# Machine-learning estimates for materials that may not exist (not first-principles results)

amorphous Si85N15 oxide | ML-r2SCAN (remark: a learned potential made the glass) | total dielectric constant (electronic + ionic): 4.09
NiCo₂Fe₂Ti in P4/nmm, no. 129 | ML-r2SCAN | estimated energy band gap: 0.00 eV
interface between Ca₅Sb₃ and 3C-SiC(110) | ML-r2SCAN with HSE06 band edges (remark: this method failed a lab check) | electron Schottky barrier: 0.59 eV
V₁₅TaGe₈O₅₆ in R3, no. 146 | ML-r2SCAN | estimated energy band gap: 2.97 eV
SiB₂S₃ in R3̄, no. 148 | ML-r2SCAN | modulus of elasticity in shear: 15.1 GPa
amorphous Se-Sb-Sn-As (36 at.% Sb, 14 at.% Sn and 13 at.% As, balance Se) | ML-r2SCAN (remark: a learned potential made the glass) | total dielectric constant (electronic + ionic): 37.2
NiCaBaF₇ in P2₁/c, no. 14, at 300 kelvin | ML-r2SCAN+U | phonon thermal conductivity of the isotopically pure crystal: 1.28 W/m·K
amorphous S-Sb-Ga (7 at.% Sb and 5 at.% Ga, balance S) | ML-HSE06 (remark: a learned potential made the glass) | estimated E_g excluding tail states: 2.47 eV
W₂C(101) covered by Ni(111) | ML-r2SCAN+rVV10 (remark: this method failed a lab check) | work of interfacial separation per unit area: 4.27 J/m2
amorphous silicon strontium magnesium oxide (Sr/(Si+Sr+Mg) = 0.31, Mg/(Si+Sr+Mg) = 0.23) | ML-r2SCAN (remark: a learned potential made the glass) | estimated E_g including tail states: 4.27 eV
(311̄)-oriented Pm₄Zn₇Er₃ surface in C2/m, no. 12 | ML-r2SCAN | E_surf: 1.13 J/m2
Co₂ScB₆ in Immm, no. 71 | ML-r2SCAN | estimated energy band gap: 0.00 eV
ZnAg₄Ca₂Si₃ in P4̄m2, no. 115 | ML-r2SCAN | estimated energy band gap: 0.00 eV
interface between IrO₂ and 6H-SiC(0001̄) | ML-r2SCAN with HSE06 band edges (remark: this method failed a lab check) | electron Schottky barrier: 1.84 eV
Au₄Pd₁₂Co₃Fe₉Zn₈ in Cmcm, no. 63 | ML-r2SCAN | mean linear CTE at 300 K: 14.1 10⁻⁶/K
(011̄5)-oriented Sn₄BSe₃ surface in R3̄m, no. 166 | ML-r2SCAN | work function φ: 4.34 eV
Rh₂MgSb in I4/mmm, no. 139 | ML-r2SCAN | plasma frequency: 5.39 eV
RhSn₃Ni₂Zn₄Mg₈ in Immm, no. 71 | ML-r2SCAN | plasma frequency: 4.39 eV
(110)-oriented dithallium triselenide surface in Cc, no. 9 | ML-r2SCAN+rVV10 | ionization potential (IP): 4.68 eV
SrO₃ in Aea2, no. 41 | ML-PBE0 | ε_s: 8.9
Ta11Ag6Os8C6 in I-4m2 | ML-r2SCAN, quasi-harmonic to first order | mean linear thermal expansion coefficient at 300 K from r2SCAN: 6.2 10⁻⁶/K
Sc3V2Fe6Pd8 in I4/mmm | ML-r2SCAN | ΔH_f: -0.37 eV per atom
LaOBr(001) covered by TiN(001) | ML-r2SCAN+rVV10 with HSE06 band edges | electron Schottky barrier: 0.48 eV
(022̄1)-oriented Sn₃V₄Ta₃C₅ surface in R3m, no. 160 | ML-r2SCAN | work function φ: 3.99 eV
amorphous As57S43 | an ML model of a learned potential | ρ_mass: 3.40 g/cm^3
RbNaSi7SnPt in P21/c | ML-HSE06 | estimated energy band gap: 0.69 eV
AlB15As8P8 in C2, (100) surface | ML-r2SCAN | ionization potential (IP): 5.25 eV
PbHf0.5Ge0.5O3/PbTiO3 on PbSn0.75Ti0.25O3(001) | an ML model of a dielectric-dependent hybrid+SOC (remark: this method failed a lab check) | valence band offset of PbHf₀.₅Ge₀.₅O₃ with respect to PbTiO₃: -0.32 eV
Ge₀.₇₈₁₂₅Si₀.₂₁₈₇₅/Ge₀.₇₁₈₇₅Si₀.₂₈₁₂₅ heterostructure, coherently strained to (110)-oriented Si₀.₆₂₅Ge₀.₃₇₅ | ML-HSE06+SOC (remark: this method failed a lab check) | valence band offset of Si₀.₂₁₈₇₅Ge₀.₇₈₁₂₅ with respect to Si₀.₂₈₁₂₅Ge₀.₇₁₈₇₅: 0.07 eV
M-type holmium orthotantalate, tungsten at the tantalum position (W_Ta) | ML-HSE06 (remark: further charges may be stable; 4f levels left out) | E(0/-1) - E_VBM: 4.55 eV
AuNi₃YB in P6/mmm, no. 191 | ML-r2SCAN | resistivity ρ at 300 K: 18.9 micro-ohm cm
LiZnTiO₄H in Pmn2₁, no. 31, lithium vacancy defect (Vac_Li) | ML-HSE06 (remark: further charges may be stable) | E(0/-1) - E_VBM: 0.83 eV